A machine-learned model estimated all of the following values to approximate the stated functional; they are not calculations or measurements. Some random noise has been added.

We consider a single Al adatom immediately neighbouring a single Si atom replacing W in monolayer WS2, for which the ML-HSE06 binding energy (neutral pair relative to its separate neutral parts, positive if bound) is 3.4 eV.
As for one C atom in an interstitial position directly beside Ca on the Ge sublattice in rutile GeO2, the pairing energy (isolated neutral defects minus neutral pair, positive if bound) with ML-HSE06 comes out at 2.9 eV.
For the Cu interstitial immediately neighbouring Co on a host lattice site in silicon (remark: all defects neutral), the pair binding energy expected from ML-HSE06 is 2.09 eV.
If ML-HSE06 is used for N at an interstitial site and the Zn_i defect in adjacent positions in the zinc-blende CdTe lattice (remark: all defects neutral), the resulting defect-defect binding energy is 2.89 eV.
This section concerns the nearest-neighbour pair of one Zr atom in place of a host Ge atom and a substitutional vanadium atom in Ge, whose binding energy (separated minus paired, all defects neutral) in ML-HSE06 is 1.55 eV.
The ML-r2SCAN number for the best-site segregation energy (interface minus semiconductor interior) of Co at an interstitial site at the interface of Si(001) with an overlayer of Er5Si3 (remark: an idealized interface) is -1.9 eV.
For the Li_i defect next to P at a site normally held by Ge in Ge (remark: all defects neutral), the ML-HSE06 binding energy is 0.46 eV.
